Estimates, from a fitted model

# ML-estimated elastic modulus E [GPa]
SrPtO3 (Pnma, #62) is 166
OsPd5 is 204
Yb2NbW2 is 104
Ti0.95Al0.05N0.98 is 455
NaSi0.82Ge0.18 is 32.4
Im-3 TiFe4Sb12 is 142
Ta5NaCr2O16 is 232
BaTm6Ag2SnS13 is 80
Cr2In3F7 is 39.6
InClO is 56
CuPd0.5Pt1.5 is 187
P7Fe6 is 314
Ce6TiSb7 is 84
RbDy2AgS4 (Cmcm, #63) is 73
CaGe3O7 is 120
Fe6Ga16Si7 is 180
KMn6MoP5O22 is 106
Zn4Ge is 78
DyGa4Pd is 119
VC0.264N0.616 is 415
Ca7W4O19 (C2/m, #12) is 135
P6222 VGe2 is 255
Co3MoAs4 is 223
Ce2O3C2N3 (Fm-3m, #225) is 109